Machine-learning estimates, not calculations

YCuO2(11-22) deposited on CaSe(100) was studied in estimated r2SCAN+rVV10, where its interface separation energy equals 0.85 J m-2.
Within estimated r2SCAN+rVV10, As(0001) deposited on Si(111) (remark: this method failed a lab check: work of separation) is found to have an interface separation energy of 1.38 J m-2.
Within estimated r2SCAN+rVV10, KInTe2(110) deposited on rhombohedral InSe(0001) is found to have an interface separation energy of 0.19 J m-2.
TbN(100) deposited on IrF3(10-14) was studied in estimated r2SCAN+rVV10, where its interface separation energy equals 3.27 J m-2.
LaZn(110) deposited on B6As(10-11) was studied in estimated r2SCAN+rVV10 (remark: this method failed a lab check: work of separation), where its interface separation energy equals 3.04 J m-2.
Within estimated r2SCAN+rVV10, R3m NiS(11-20) on I4/mmm MoSi2(001) is found to have an interface separation energy of 2.33 J m-2.
SrTl(111) deposited on WC(11-20) was studied in estimated r2SCAN+rVV10, where its interface separation energy equals 2.53 J m-2.
Within estimated r2SCAN+rVV10, Fm-3m TiC(100) on P63/mmc NiSb(10-10) is found to have an interface separation energy of 0.97 J m-2.
Within estimated r2SCAN+rVV10, LuIr2(100) deposited on AgCl(110) (remark: this method failed a lab check: work of separation) is found to have an interface separation energy of 2.25 J m-2.
Within estimated r2SCAN+rVV10, Ir4Si5(001) deposited on Pb(111) is found to have an interface separation energy of 2.03 J m-2.
Within estimated r2SCAN+rVV10, MoC(10-10) deposited on SrAl4O7(100) (remark: this method failed a lab check: work of separation) is found to have an interface separation energy of 0.64 J m-2.
Co2Al9(001) deposited on Ti8C5(01-12) was studied in estimated r2SCAN+rVV10, where its interface separation energy equals 3.22 J m-2.
P63/mmc Cr2AlC(10-10) on P4/nmm BaZrN2(001) was studied in estimated r2SCAN+rVV10 (remark: this method failed a lab check: work of separation), where its interface separation energy equals 1.15 J m-2.
ZrSi(111) deposited on SrZn2As2(10-11) was studied in estimated r2SCAN+rVV10 (remark: this method failed a lab check: work of separation), where its interface separation energy equals 0.98 J m-2.
Hf2Ge(112) deposited on GdAlO3(110) was studied in estimated r2SCAN+rVV10 (remark: this method failed a lab check: work of separation), where its interface separation energy equals 2.21 J m-2.
Within estimated r2SCAN+rVV10, Y3Ge5(001) deposited on PdHg(101) is found to have an interface separation energy of 1.98 J m-2.